Machine-learning estimates, not calculations

ML-predicted hybrid DFT (HSE06) run on monoclinic HfO2 (space group P21/c), Nb on Hf's site next to interstitial Li finished: complex binding energy (neutral pair from neutral constituents, > 0 is attractive) = 1.45 eV